None of the values below was calculated or measured; each is a machine-learned estimate of what the named method would yield. Some random noise has been added.

For the Se-on-Si substitution at the Si(001) face beneath a layer of Zr3Ga2 (relaxed from COD 1522710) (remark: an idealized interface), the segregation energy (negative when the best interface site is more stable than a site inside the semiconductor) expected from ML-predicted r2SCAN is -2.4 eV.
With ML-predicted r2SCAN, the interface segregation energy for B at an interstitial site at the buried interface of PtSi-covered Ge(111) (remark: an idealized interface) is -2.5 eV.
If ML-predicted r2SCAN is used for the ScGe/Si(110) heterointerface hosting substitutional Sb on the Si site (remark: an idealized interface), the resulting segregation energy (minimum dopant energy over interface sites minus its energy within the semiconductor) is about -1.17 eV.
Here the best-site segregation energy for Fe at an interstitial site at the Si(110) face beneath a layer of Pt7Cu (remark: an idealized interface) is given by ML-predicted r2SCAN as -1.8 eV.
The ML-predicted r2SCAN data give the minimum segregation energy (interface minus semiconductor interior, at the most favourable site) for the Co (hcp)/Si(001) interface with the Se_Si substitutional defect (remark: an idealized interface) as -1.6 eV.
Our ML-predicted r2SCAN estimate of the interfacial dopant segregation energy for substitutional Se on the Ge site placed at the TaC-on-Ge(001) interface (remark: an idealized interface) is about -1.9 eV.
